Approximate values from a learned model for known or invented materials:

ML-HSE06 + SOC gives an In0.3125Al0.5Ga0.1875As/GaSb heterostructure on a (001) In0.5625Al0.4375As substrate (remark: this method failed a lab check) an electron barrier from the first layer into the second of 0.37 eV.
ML-r2SCAN+rVV10 predicts that AlHf3S6 (I41/amd) has a shear modulus of 39.5 GPa.
ML-r2SCAN predicts that SnPt on amorphous HfO2 (remark: a learned potential made the glass) has a unrelaxed work of separation of 0.56 J/m².
ML-HSE06 gives BiTi2TaO8 (C2/m) an electronic permittivity of 5.36.
ML-r2SCAN gives Ru3Ca on amorphous SiO2 (remark: a learned potential made the glass) a unrelaxed work of separation of 1.84 J/m².
ML-G0W0 with spin-orbit coupling gives the barium hafnium oxide Ba3Hf2O7 (I4/mmm) an estimated band gap of 5.72 eV.
ML-r2SCAN+rVV10 predicts that the K3ICl2(001) surface (Immm) has an ionization potential of 5.90 eV.
an ML model of the study of a defect (r2SCAN, against HSE06's band edges) predicts that a substitutional Cl impurity at the O site in BaSiO3 (P212121) (remark: further charges may be stable) has a defect's formation energy in mid-gap, under the growth that favours it of 1.48 eV.
ML-r2SCAN+rVV10 with HSE06 band edges gives P4/nmm ZrSiSe(001) on Pbcn BiVO4(010) (remark: this method failed a lab check) an electron barrier of 0.36 eV.
ML-r2SCAN+rVV10 with HSE06 band edges gives Nb on Zr's site in Zr2SeS3 (C2/m) (remark: further charges may be stable) a transition level above valence band (0/-1) of 1.25 eV.
ML-r2SCAN with HSE06 band edges gives PtGe on 3C-SiC(001) (remark: this method failed a lab check) an electron barrier of 0.68 eV.
ML-r2SCAN+rVV10 with HSE06 band edges gives Fm-3m Ag(110) on P63/mmc Zr2N2S(10-10), fit 2 (remark: this method failed a lab check) an electron barrier of 0.08 eV.
ML-HSE06 gives RbLuPo2 (R-3m) an estimated band gap of 1.68 eV.
ML-r2SCAN+U predicts that Ca4LiCoHf4O14 (P-4) has an electron effective mass of 11.5 m_e.
ML-r2SCAN gives the lithium chromium molybdenum oxide Li8Cr3MoO16 (Pm) a formation energy of -2.15 eV/atom.
ML-r2SCAN and HSE06 gives the strontium neodymium copper oxide SrNd2CuO5 (P4/mbm) a static dielectric constant of 23.0.
ML-r2SCAN+rVV10 predicts that the yttrium rhodium telluride Y6RhTe2 (P-62m) has an estimated band gap of 0.00 eV.
ML-r2SCAN+rVV10 predicts that the Pm-3m BaSnO3(110)/P63/mmc Tb(0001) interface (remark: this method failed a lab check) has a work of separation of 4.18 J/m².
ML-r2SCAN on a learned potential's paths predicts that C vacancy (V_{C}) diffusion in lanthanum carbide La4C3 (I-43d) (path: the easiest) has a migration barrier of 1.36 eV.
ML-r2SCAN gives amorphous La-Ti-Al-Y-O (cation ratio La:Ti:Al:Y = 45:28:17:10) (remark: a learned potential made the glass) a static dielectric constant of 21.1.
ML-r2SCAN predicts that ScOF (P4/nmm) has a mean linear thermal expansion at 300 K of 13.4 ppm/K.
ML-r2SCAN with HSE06's shift gives amorphous La23.8B8.9Zr7.7O50.1N9.5 (remark: a learned potential made the glass; this method failed a lab check) an estimated Tauc gap of 3.91 eV.
ML-r2SCAN predicts that amorphous titanium-tungsten-tantalum (43 at.% Ti, 36 at.% W and 21 at.% Ta) (remark: a learned potential made the glass; the modulus is about 15% above a fully relaxed glass's) has a Young's modulus of 126 GPa.
ML-r2SCAN gives Hf8Al intermetallic (I4/mmm) a bulk modulus of 107 GPa.